Machine-learning estimates for real and hypothetical materials (not calculations).

Dy3Ga8Rh3 (Immm, No. 71)
functional: ML-r2SCAN
K: 108 GPa

GeO4Pb (I4_1/a, No. 88)
functional: ML-r2SCAN
K: 163 GPa

GaLa3Ni3 (Cmcm, No. 63)
functional: ML-r2SCAN
K: 69 GPa

HfO2SSn4 (P2/m, No. 10)
functional: ML-r2SCAN+rVV10
K: 61 GPa

Ni2Sc2Zn (P4/m, No. 83)
functional: ML-r2SCAN
K: 110 GPa

Ca3Ga4Ge9Mg8 (R-3m, No. 166)
functional: ML-r2SCAN
K: 55 GPa

Cd5Pr (P6/mmm, No. 191)
functional: ML-r2SCAN
K: 63 GPa

Pt4TiZn (Pmmm, No. 47)
functional: ML-r2SCAN
K: 226 GPa

Ag2PtW (P6_3/mmc, No. 194)
functional: ML-r2SCAN
K: 172 GPa

Hf2In3 (P4/m, No. 83)
functional: ML-r2SCAN
K: 98 GPa

Al3CaPd4 (R-3m, No. 166)
functional: ML-r2SCAN
K: 84 GPa

Se8H8EuNO9 (P-1)
functional: ML-r2SCAN+rVV10
K: 22 GPa

BaPt2Rb2 (I4/mmm, No. 139)
functional: ML-r2SCAN
K: 25 GPa

Mg4TiN4 (P31)
functional: ML-r2SCAN
K: 133 GPa

Sr4Fe2GaSi5 (P-6m2)
functional: ML-r2SCAN
K: 58 GPa

ZrBe2 (P6/mmm)
functional: ML-r2SCAN
K: 118 GPa